CrBaO4F [P-1], calculated at 300 K by ML-r²SCAN+U => tunnelling percent of conductivity 22
SrAsF5 [P-1], calculated at 300 K by ML-DFT-r2SCAN => tunnelling percent of conductivity 32
In3BiS6 [P-6m2], calculated at 300 K by ML-DFT-r2SCAN => tunnelling percent of conductivity 18
Ir2Cd2GeO6 [Amm2], calculated at 300 K by ML-DFT-r2SCAN => tunnelling percent of conductivity 4
PbBi2Ta2O9 [Cmc21], at 300 K by ML-DFT-r2SCAN => tunnelling percent of conductivity 46
CrGaGeO6 [P4_2nm], calculated at 300 K by ML-r²SCAN+U => tunnelling percent of conductivity 7
NiMoC6N6 [Fm-3m], calculated at 300 K by ML-DFT-r2SCAN => tunnelling percent of conductivity 13
Pb2Lu2O7 [Fd-3m], calculated at 300 K by ML-DFT-r2SCAN => tunnelling percent of conductivity 22
KSrAl8Bi2As7 [Pnma], at 300 K by ML-DFT-r2SCAN => tunnelling percent of conductivity 6
Ta9GeBiSe19O7 [P-6c2], calculated at 300 K by ML-DFT-r2SCAN => tunnelling percent of conductivity 12
Sr2(PO4)(OH) [P-1], at 300 K by ML-DFT-r2SCAN => tunnelling percent of conductivity 20
ThSr2H8 [Immm], calculated at 300 K by ML-DFT-r2SCAN => tunnelling percent of conductivity 2